| Crystal | Theory | Remark | Result |
|---|---|---|---|
| non-crystalline Nb12.7Al10.8P8.2O68.4 | ML-DFT (r2SCAN) | a learned potential made the glass | εs 9.7 |
| amorphous SiO2/HfO2 stack with an oxide layer whose cations are 50% germanium and 50% strontium | ML-DFT (r2SCAN) | a learned potential made the glass; this method failed a lab check; the HfO2 is largely crystalline | shift in threshold voltage -0.633 V |